Neural-network predictions (not calculations).

With ML-hybrid DFT (HSE06), we obtain for amorphous Te₀.₅₈Se₀.₂₃As₀.₀₇Ga₀.₀₇S₀.₀₅ (remark: a learned potential made the glass) an estimated gap without tail states of 1.33 eV. Calculations on the S(In) defect in InPS₄ (#82) with ML-DD-RSH-CAM (remark: further charges may be stable) yield an ε(0/−1) − Ev of 1.53 eV. With ML-r2SCAN+rVV10, we obtain for Mg6SnBi2 (Immm) an estimated Eg of 0.00 eV. With ML-DFT (r2SCAN), we obtain for Nb₃VFe₂B (#187) a ρ(300 K) of 108 μΩ cm. With ML-r2SCAN+rVV10, we obtain for the (0 0 1) surface of Ga₂LaRh (#129) a WF of 2.72 eV. Calculations on amorphous Bi₀.₅₁Ti₀.₂₈Al₀.₂₁O₁.₆₄ with ML-r2SCAN+rVV10 (remark: a learned potential made the glass) yield an E of 73 GPa. With an ML model of a dielectric-dependent hybrid + SOC, we obtain for the junction between CaHfO₃ and PbZr₀.₂₅Ti₀.₇₅O₃ (substrate: KNbO₃(001)) (remark: this method failed a lab check) a valence band discontinuity ΔEv (positive if higher in CaHfO₃) of -1.42 eV. With ML-HSE06 + SOC, we obtain for Al0.6875Ga0.3125As0.3125Sb0.6875/AlAs on InP(001) (remark: this method failed a lab check) a valence band discontinuity ΔEv (positive if higher in Al₀.₆₈₇₅Ga₀.₃₁₂₅As₀.₃₁₂₅Sb₀.₆₈₇₅) of 0.76 eV. Calculations on a MgB₂ contact to H-terminated diamond (110) with ML-DFT (r2SCAN) yield an interfacial energy γ of 0.85 J/m^2. Calculations on amorphous Y₀.₇Si₀.₃O₁.₆₅ on a 4H-SiC substrate with ML-r2SCAN with hybrid band edges (remark: a learned potential made the glass; this method failed a lab check) yield a conduction band offset (Y₀.₇Si₀.₃O₁.₆₅ minus 4H-SiC) of 1.03 eV. With ML-r2SCAN+rVV10, we obtain for I4/mmm Pt2Si(112) on Fm-3m BaS(100) (remark: this method failed a lab check) a work of separation per unit area of 1.00 J/m^2. With ML-DFT (r2SCAN), we obtain for LiAuF₆ (#62) an electron effective mass m* of 5.1 m_e. With ML-r2SCAN and r2SCAN+rVV10, we obtain for BaMg₃Se₄ (#31) a total (electronic + ionic) dielectric constant of 8.6. Calculations on the (0001) surface of As (#166) with ML-DFT (r2SCAN) yield a WF of 4.44 eV. With ML-DFT (r2SCAN), we obtain for SrTaSnB₂O₂ (#44) a ρ(300 K) of 24.9 μΩ cm. With ML-r2SCAN with HSE06 band edges, we obtain for the Ge(V) defect in zircon-type YVO₄ (in the growth environment that most promotes this defect) (remark: further charges may be stable) a formation energy with the Fermi level at midgap of 0.68 eV.